Estimates for ideal, clean interfaces

the Ga2AsP(100) [P-4m2] [zincblende (110)]/Pr2O3(110) [Ia-3] interface was studied in ML-r²SCAN+rVV10, where its work of separation W_sep equals 1.53 J/m^2.
Within ML-r²SCAN+rVV10, the TiAl3(101) [I4/mmm]/Cr(110) [Im-3m] interface is found to have a work of separation W_sep of 3.41 J/m^2.
Within ML-r²SCAN+rVV10, P63mc Ru7B3(10-10) on Pnma ZrGe(001) is found to have a work of separation W_sep of 3.6 J/m^2.
the Zr5Si3(0001) [P6_3/mcm]/HfTe2(0001) [P-3m1] interface was studied in ML-r²SCAN+rVV10, where its work of separation W_sep equals 1.56 J/m^2.
Within ML-r²SCAN+rVV10, K(110) in contact with MnP-type NiSi(210) (remark: this method has passed no lab check, and failed one on pairs that react) is found to have a work of separation W_sep of 1.45 J/m^2.
the Zr2InN(0001) [P6_3/mmc]/CaO(100) [Fm-3m] interface was studied in ML-r²SCAN+rVV10 (remark: this method failed a lab check: work of separation), where its work of separation W_sep equals 0.86 J/m^2.
P-3m1 ZrTe2(0001) on Fm-3m NiSi2(110) was studied in ML-r²SCAN+rVV10, where its work of separation W_sep equals 0.39 J/m^2.
Within ML-r²SCAN+rVV10, P63/mmc Ru(10-11) on Fm-3m Al(110) is found to have a work of separation W_sep of 4.9 J/m^2.